| formula | space group | functional | real part of the refractive index |
|---|---|---|---|
| Sr3N2 | R-3c | ML-HSE06 | 2.45 |
| RbReTeCl₅ | Amm2 | ML-HSE06 | 1.97 |
| Sc₂In₄S₉ | P3̄c1 | ML-r2SCAN | 2.79 |
| MgSiAu₂S₄O₁₈ | C222 | ML-r2SCAN | 1.76 |
| ZnAl2SeS3 | P1 | ML-HSE06 | 2.21 |
| VTe2O6 | Cmcm | ML-HSE06 | 2.07 |
| HReO4 | Pnma | ML-HSE06 | 1.69 |
| Fr₂SO₄ | Pnma | ML-HSE06 | 1.596 |
| Cs₂Co₃V₂O₈(OH)₂ | C2/m | ML-HSE06 | 1.85 |
| Ca₂Sc₆O₁₃ | C2/m | ML-HSE06 | 1.91 |
| MnSbO4 | P21/c | ML-HSE06 | 2.19 |
| SrCuSb | P6₃/mmc | ML-r2SCAN | 3.59 |
| CaTiGeO₅ | P2/m | ML-HSE06 | 1.97 |
| LaScCdHgAs₂Se₂ | R3m | ML-r2SCAN and r2SCAN+rVV10 | 3.33 |
| Hf₂ZrO₆ | Pc | ML-r2SCAN, of the electrons alone, at long wavelengths | 2.17 |
| GeSeS3 | Pc | ML-HSE06 | 2.23 |
| RbH₂PO₂ | C2/m | ML-HSE06 | 1.497 |
| Cs₃Ag₆Bi₂BS₉ | Cm | ML-r2SCAN | 2.46 |
| RuSbO4 | C2/c | ML-r2SCANh, of the electrons alone, at long wavelengths | 2.63 |
| LaNb₃S₆ | P6₃/mcm | ML-r2SCAN | 3.40 |
| Ca₄As₆O₁₉ | P1̄ | ML-r2SCAN | 1.83 |
| LaPtF₇ | P2₁/c | ML-r2SCAN | 1.607 |
| Y2MgGeO6 | P21/c | ML-HSE06, of the electrons alone, at long wavelengths | 1.93 |
| Sn₂(CN₂)N₂ | Aea2 | ML-r2SCAN | 2.22 |
| C₄H₆O₃ | P2₁/c | ML-r2SCAN | 1.554 |
| Tl2Ni3SnS6 | P-3m1 | ML-r2SCAN, of the electrons alone, at long wavelengths | 3.29 |
| AlRuO₄ | P2₁/c | ML-HSE06 | 2.78 |
| SnTiNbO₆ | P4₂nm | ML-HSE06 | 2.29 |
| Cs2TeO4 | Pnma | ML-r2SCAN | 1.625 |
| CaCo₃V₂O₈(OH)₂ | R3̄m | ML-HSE06 | 1.97 |
| Ca₆ZnSi₃O₁₃ | P4̄2m | ML-HSE06 | 1.70 |
| Ba3ZnTiWO9 | P63mc | ML-r2SCANh, of the electrons alone, at long wavelengths | 2.05 |